Predictions of a model fitted to DFT for possibly hypothetical materials.

When the (010) surface of La3Y2O (C2/c) is calculated with ML-r2SCAN, the E_surf is 0.81 J m⁻².